Machine-learning estimates, not calculations

When Ti6O(10-10) covered by Ni(100) is calculated with ML-estimated r²SCAN+rVV10, the work of separation per unit area is 4.96 J/m².

When Im-3m Na(110) on Fm-3m Co(110) is calculated with ML-estimated r²SCAN+rVV10, the work of separation per unit area is 1.41 J/m².

We ran ML-estimated r²SCAN+rVV10 on LiCl(100) covered by hexagonal Co(10-11) (remark: this method failed a lab check: work of separation) and found that its work of separation per unit area is 0.43 J/m².

We ran ML-estimated r²SCAN+rVV10 on monoclinic MoO2(100) covered by ThN(111) and found that its work of separation per unit area is 3.24 J/m².

When Nb4AlC3(0001) covered by ScPt(111) is calculated with ML-estimated r²SCAN+rVV10, the work of separation per unit area is 3.54 J/m².

When SrNiF6(11-20) covered by MnSb(10-11) is calculated with ML-estimated r²SCAN+rVV10 (remark: this method failed a lab check: work of separation), the work of separation per unit area is 2.52 J/m².

We ran ML-estimated r²SCAN+rVV10 on BaCu4S3(010) covered by Ta3N5(001) and found that its work of separation per unit area is 1.22 J/m².

When AuSn(0001) covered by HgPo(110) is calculated with ML-estimated r²SCAN+rVV10, the work of separation per unit area is 1.57 J/m².

When P42/mnm TaO2(110) on I4/mmm La2BiO2(103) is calculated with ML-estimated r²SCAN+rVV10, the work of separation per unit area is 1.41 J/m².

When Bi2O2Se(101) covered by CuAlSe2(101) is calculated with ML-estimated r²SCAN+rVV10, the work of separation per unit area is 0.59 J/m².

When Cu3Al(100) covered by WSi2(110) is calculated with ML-estimated r²SCAN+rVV10, the work of separation per unit area is 3.57 J/m².

When HfB12(100) covered by Pb(100) is calculated with ML-estimated r²SCAN+rVV10, the work of separation per unit area is 1.75 J/m².

When Hf5Al3N(10-10) covered by bcc W(110) is calculated with ML-estimated r²SCAN+rVV10, the work of separation per unit area is 5.06 J/m².

We ran ML-estimated r²SCAN+rVV10 on P-3m1 La2O3(0001) on I222 Ag2BaSnS4(010) and found that its work of separation per unit area is 0.74 J/m².

We ran ML-estimated r²SCAN+rVV10 on NiSb(10-11) covered by V(100) and found that its work of separation per unit area is 3.87 J/m².

When Ti(0001) covered by Pr(0001) is calculated with ML-estimated r²SCAN+rVV10, the work of separation per unit area is 2.74 J/m².